Calculated results with some random noise added

crystal & space group & case & functional & transition level ε(2-/+) measured from the VBM [eV] \\
\hline
ordered Hf$_{0.5}$Zr$_{0.5}$O$_2$ & Pc & gallium–nitrogen defect pair (Ga$_{Hf}$–N$_{O}$), ordered alloy phase & approximate hybrid DFT (HSE06) & 2.19 \\